# Estimates from a network trained on simulations for real and hypothetical materials

With ML-r2SCAN with HSE06 band edges, we obtain for interstitial Cu in Y3Cu3Sb4 (I-43d) (in the growth that favours it most) (remark: further charges may be stable) a formation energy ΔEf with the Fermi level at the center of the bandgap of 1.25 eV.
Calculations on Sc vacancy in Sc2Se2S (Immm) (in the growth that favours it most) with ML-r2SCAN with HSE06 band edges (remark: further charges may be stable) yield a formation energy ΔEf with the Fermi level at the center of the bandgap of 1.84 eV.
With ML-r2SCAN with HSE06 band edges, we obtain for a N-on-S substitution (NS) in RhSnS (No. 14) (in the growth regime where the defect forms most readily) (remark: further charges may be stable) a formation energy ΔEf with the Fermi level at the center of the bandgap of 3.47 eV.
Calculations on a Mg-on-Sc substitution (MgSc) in scandium(III) nitride (No. 225) (in the growth regime where the defect forms most readily) with ML-r2SCAN with HSE06 band edges (remark: further charges may be stable) yield a formation energy ΔEf with the Fermi level at the center of the bandgap of 0.69 eV.
Calculations on interstitial Sr (Sr_i) in Sr2NbN3 (No. 58) (in the growth regime where the defect forms most readily) with ML-r2SCAN with HSE06 band edges (remark: further charges may be stable) yield a formation energy ΔEf with the Fermi level at the center of the bandgap of 1.55 eV.
With ML-r2SCAN with HSE06 band edges, we obtain for a Li-on-Mg substitution (LiMg) in orthoenstatite-type magnesium metagermanate (in the growth regime where the defect forms most readily) (remark: further charges may be stable) a formation energy ΔEf with the Fermi level at the center of the bandgap of 0.87 eV.
Calculations on Cl on Te's site in RuSbTe (P21/c) (in the growth that favours it most) with ML-r2SCAN with HSE06 band edges (remark: further charges may be stable) yield a formation energy ΔEf with the Fermi level at the center of the bandgap of 1.41 eV.
With ML-r2SCAN+rVV10 with HSE06 band edges, we obtain for a substitutional Al impurity at the Bi site in BiSb<sub>7</sub>Te<sub>12</sub> (C2/m, #12) (at the allowed chemical potentials that minimize its formation energy) (remark: further charges may be stable) a formation energy ΔEf with the Fermi level at the center of the bandgap of 0.21 eV.
Calculations on a Ga-on-Se substitution (GaSe) in ordered Mg0.4Cd0.6Se (No. 119) with an ML model of the study of a defect (r2SCAN+rVV10, against HSE06's band edges, with one trapped carrier's self-interaction removed) (remark: further charges may be stable) yield a mid-gap defect formation energy in the most favourable chemical-potential limit of 2.55 eV.
Calculations on Ag vacancy in Ga6Ag6Se9S5 (C2/c) (in the growth that favours it most) with ML-r2SCAN+rVV10 with HSE06 band edges (remark: further charges may be stable) yield a formation energy ΔEf with the Fermi level at the center of the bandgap of 0.17 eV.
Calculations on an Al-on-In antisite defect (AlIn) in ordered In0.125Al0.875N (No. 8) (in the growth regime where the defect forms most readily) with ML-r2SCAN with HSE06 band edges (remark: further charges may be stable) yield a formation energy ΔEf with the Fermi level at the center of the bandgap of -0.56 eV.
With ML-r2SCAN with HSE06 band edges, we obtain for a Li-on-Zn substitution (LiZn) in TaZn2Co4RuO13 (No. 1) (in the growth regime where the defect forms most readily) (remark: further charges may be stable) a formation energy ΔEf with the Fermi level at the center of the bandgap of 0.74 eV.